Surrogate-model predictions

## orthorhombic Cu2GeTe3(101) with a cubic Pb(111) overlayer
estimated r2SCAN+rVV10 results
work per unit area to separate the interface into two free surfaces: 0.81 J m⁻²